Estimated by a model fitted to DFT

Crystal  Symmetry  System  Method  Binding energy (positive if they attract) (P_Si(+1) + Zn_Si(-2) → P_Si–Zn_Si(-1)) [eV]
α-quartz SiO2  P3221, No. 154  zinc–phosphorus defect pair (Zn_Si–P_Si)  ML-predicted HSE06  2.47